Machine-learning estimates, not calculations

[surrogate r2SCAN+rVV10] RbHoO₂(10-11) (R-3m) with a NiSi₂(111) (Fm-3m) overlayer (remark: this method failed a lab check: work of separation): work of separation = 0.68 J/m2
[surrogate r2SCAN+rVV10] HfO₂(210) (Pca2₁) with a GeO₂(10-10) (P3₁21) overlayer: work of separation = 3.04 J/m2
[surrogate r2SCAN+rVV10] FeSe₂(010) (Pnnm) with a CoGe₂(110) (Cmce) overlayer (remark: this method failed a lab check: work of separation): work of separation = 1.51 J/m2
[surrogate r2SCAN+rVV10] CoGa₃(111) (P4₂/mnm) with an YNi₂(111) (Fd-3m) overlayer: work of separation = 3.09 J/m2
[surrogate r2SCAN+rVV10] P6422 TaSi2(0001) on P-3m1 TiSe2(0001): work of separation = 1.03 J/m2
[surrogate r2SCAN+rVV10] P-4m2 CdZnTe2(100) [zincblende (110)] on Pm-3m KHgF3(100): work of separation = 1.1 J/m2
[surrogate r2SCAN+rVV10] P63/mcm Ta5N6(0001) on P-3m1 Ni2In3(10-10): work of separation = 2.98 J/m2
[surrogate r2SCAN+rVV10] LaGa₂(0001) (P6/mmm) with a CoPt(100) (P4/mmm) overlayer: work of separation = 3.88 J/m2
[surrogate r2SCAN+rVV10] Ni(111) (Fm-3m) with a FeAl₃Si₂(001) (Pbcn) overlayer: work of separation = 4.07 J/m2
[surrogate r2SCAN+rVV10] TaSi₂(0001) (P6₄22) with a WSi₂(101) (I4/mmm) overlayer: work of separation = 3.31 J/m2
[surrogate r2SCAN+rVV10] Ta₂Si(112) (I4/mcm) with a MoSi₂(101) (I4/mmm) overlayer: work of separation = 4.11 J/m2
[surrogate r2SCAN+rVV10] ZnGa₂Se₄(100) (I-4) with an AlAs(100) (F-43m) overlayer: work of separation = 1.42 J/m2